Calculated results with some random noise added

| Crystal | Case | Theory | Remark | Binding energy (attraction positive) for S_O(0) + Li_i(0) → S_O–Li_i(0) [eV] |
|---|---|---|---|---|
| monoclinic HfO2 | complex of the S_O substitutional defect and a single Li interstitial at nearest-neighbour separation | approximate HSE06 | some electrons of S_O–Li_i(0) may be the host's own; a level of S_O–Li_i may be missing | 0.12 |